* Ru4Zr3O12 (#14), V_O migration, ion charge: -2, path: the easiest: ML-r2SCAN on a learned potential's paths activation energy for migration 1.16 eV
* Sr3Lu2Ge5(120) surface (#57): ML-DFT-r2SCAN surface energy γ 0.82 J/m²
* Li2La2Ta4FeGe7 (#160): ML-DFT-PBEsol modulus of rigidity 67 GPa
* Ag7ZnCr8Hf8Se32 (Fmm2), (001) surface: ML-DFT-r2SCAN surface energy γ 0.45 J/m²